Machine-learning estimates, not calculations

Calculations on the arsenic-cobalt pair (As_Si–Co_i) in 4H-carborundum with ML-predicted HSE06 hybrid DFT yield an association energy (neutral defects, positive = bound) of 0.79 eV.
Calculations on In on Al's site next to Ti on Al's site in wurtzite AlN (space group P63mc) with estimated HSE06 hybrid DFT yield an association energy ((In_Al–Ti_Al) (q = +1) formed from In_Al (q = 0) + Ti_Al (q = +1), positive = bound) of 0.02 eV.
Calculations on the hafnium-sodium pair (Hf_i–Na_i) in monoclinic hafnium(IV) oxide with ML-predicted HSE06 hybrid DFT yield an association energy ((Hf_i–Na_i) (q = -1) formed from Hf_i (q = -1) + Na_i (q = 0), positive = bound) of 0.88 eV.
Calculations on the phosphorus-vacancy pair (PAl–VO) in sapphire (aluminum(III) oxide) with ML-predicted HSE06 hybrid DFT yield an association energy ((P_Al–Vac_O) (q = -1) formed from P_Al (q = -1) + Vac_O (q = 0), positive = bound) of 1.98 eV.
Calculations on the phosphorus-cobalt pair (P_N–Co_i) in wurtzite gallium mononitride (space group P6_3mc) with estimated HSE06 hybrid DFT yield an association energy (n-type limit, E_F = E_c, positive = bound) of 0.2 eV.